These notes report only estimates from a machine-learned model of what the named methods would give, not calculations or measurements. Some random noise has been added.

Modelling a single S atom replacing C and W at a site normally held by Si in adjacent positions in the SiC (F-43m) lattice with ML-HSE06, one finds that the binding energy (neutral pair relative to its separate neutral parts, positive if bound) is about 2.0 eV.
For the nearest-neighbour pair of a single Cu interstitial and an extra Sc atom between lattice sites in β-Ga2O3, the pair binding energy (energy of the isolated neutral defects minus that of the neutral pair) expected from ML-HSE06 is about -0.7 eV.
With exchange and correlation described by ML-HSE06, the binding energy (separated minus paired, all defects neutral) for a defect pair in Al2O3 (R-3c) with Bi substituting for Al next to Mo at an interstitial site is about 1.1 eV.
For the complex binding energy (sum of the two neutral formation energies minus that of the neutral pair) for the first-neighbour pair formed by interstitial W and Hf at an interstitial site in zinc-blende ZnTe, the ML-HSE06 value is 1.3 eV.
Within ML-HSE06, the defect binding energy (pair and separate parts all uncharged, positive means bound) for the nearest-neighbour pair of substitutional S on the N site and one Pt atom in place of a host Al atom in AlN comes to 1.86 eV.
Evaluating the defect-pair binding energy (all species neutral, positive for attraction) for vanadium at a site normally held by Ga adjacent to the In_Ga substitutional defect in wurtzite GaN with ML-HSE06 gives about 1.0 eV.
The value we adopt for the ML-HSE06 pair binding energy (energy of the isolated neutral defects minus that of the neutral pair) of one Li atom in place of a host Te atom paired with Bi at a site normally held by Te at nearest-neighbour distance in monolayer MoTe2 is 0.93 eV.
For the neutral-pair binding energy (positive when the pair is more stable than its separate neutral parts) for a complex of the As-on-C substitution and an interstitial Li atom at nearest-neighbour separation in 4H-SiC, the ML-HSE06 value is about 0.3 eV.
Modelling the 1NN complex of one Mg atom in place of a host Ga atom with an extra Fe atom between lattice sites in GaP (F-43m) with ML-HSE06, one finds that the complex binding energy (sum of the two neutral formation energies minus that of the neutral pair) is about 1.9 eV.
The complex binding energy (sum of the two neutral formation energies minus that of the neutral pair) obtained with ML-HSE06 for an adsorbed Ag atom immediately neighbouring Cr substituting for Te in monolayer MoTe2 is about 2.7 eV.
Within the ML-HSE06 approximation, the neutral-state binding energy for W substituting for Ga adjacent to the Ga monovacancy in GaSb takes the value 0.50 eV.
The defect-pair binding energy (all species neutral, positive for attraction) that ML-HSE06 assigns to the first-neighbour pair formed by the Na-on-Si substitution and the As_C substitutional defect in 3C-SiC is 2.39 eV.
Property: complex binding energy (sum of the two neutral formation energies minus that of the neutral pair); system: one Ni atom in an interstitial position directly beside substitutional Bi on the O site in α-Al2O3; ML-HSE06 value: about 4.92 eV.
Next is As at a site normally held by O directly beside the P-on-O substitution in bixbyite In2O3, where ML-HSE06 puts the neutral-pair binding energy at about 0.6 eV.
We consider a pair of adjacent defects in Al2O3 (R-3c) comprising Ru on the Al sublattice and substitutional Sb on the O site, for which the ML-HSE06 pair binding strength (energy by which the neutral pair lies below its separate neutral constituents) is 1.9 eV.
According to ML-HSE06, the pairing energy (isolated neutral defects minus neutral pair, positive if bound) for the first-neighbour pair formed by interstitial F and one Cl atom in place of a host O atom in ZnO equals 2.22 eV.
ML-HSE06 predicts the pairwise binding energy for substitutional Fe on the W site with the Sb-on-S substitution as its nearest neighbour in monolayer WS2 (remark: all defects neutral) to be 1.1 eV.
